Learned estimates of DFT results for known or invented materials.

ML-r²SCAN+rVV10 run on trigonal CuSnBi9Te5 (P-3m1) finished: energy of formation = -0.1 eV/atom
ML-revTPSS run on monoclinic Zr2Sc2TaIn3TeN (P2/m) finished: energy of formation = -0.8 eV/atom
ML-r2SCAN run on monoclinic Zr2TiIn (C2/m) finished: energy of formation = -0.2 eV/atom
ML-r2SCAN run on monoclinic La4Ni2InAg4 (C2/m) finished: energy of formation = -0.3 eV/atom
ML-r2SCAN run on tetragonal Ni6AsTe2 (I4mm) finished: energy of formation = -0.2 eV/atom
ML-r2SCAN run on monoclinic CuSn23O48 (C2) finished: energy of formation = -1.7 eV/atom
ML-r²SCAN+rVV10 run on Sr12Bi4TaZn3 (Im-3m) finished: energy of formation = -0.5 eV/atom
ML-r²SCAN+rVV10 run on triclinic Ga2NbVTe6 (P1) finished: energy of formation = -0.4 eV/atom
ML-r2SCAN run on monoclinic Y2InBi (P2/m) finished: energy of formation = -0.8 eV/atom
ML-r2SCAN run on monoclinic Na3CuZn2Pb2 (Pm) finished: energy of formation = -0.1 eV/atom
ML-r2SCAN run on orthorhombic Ba4Zn11AgAu10 (Pmmm) finished: energy of formation = -0.5 eV/atom
ML-r2SCAN run on triclinic IrPd3Pt4 (P1) finished: energy of formation = 0.0 eV/atom
ML-r2SCAN run on tetragonal Cu16MgMn7Sn8S32 (I-42m) finished: energy of formation = -0.6 eV/atom
ML-r2SCAN run on K3NaCe2O6 (C2/m) finished: energy of formation = -2.7 eV/atom
ML-r²SCANh run on rhombohedral Zn2Te3S8 (R3m) finished: energy of formation = -0.2 eV/atom
ML-HSE06 run on rhombohedral Gd7ScTe12O48 (R3) finished: energy of formation = -1.7 eV/atom
ML-r2SCAN run on hexagonal Ru5C2 (P63/mmc) finished: energy of formation = 0.1 eV/atom
ML-r2SCAN run on hexagonal La6PtAl2 (P-62m) finished: energy of formation = -0.5 eV/atom
ML-r²SCAN+rVV10 run on trigonal Nd4Sb3Te (P3121) finished: energy of formation = -1.5 eV/atom
ML-r2SCAN run on MgIr2Si2 (I4/mmm) finished: energy of formation = -0.7 eV/atom
ML-r2SCAN run on tetragonal WGa3Au12 (P4/mmm) finished: energy of formation = 0.1 eV/atom
ML-r²SCAN+rVV10 run on BaSrAl4Te7Se3 (P21) finished: energy of formation = -1.0 eV/atom
ML-r2SCAN run on monoclinic Li2Nb3O3 (P2/m) finished: energy of formation = -1.9 eV/atom
ML-r2SCAN run on trigonal CoAl(BF4)2 (P-3m1) finished: energy of formation = -2.8 eV/atom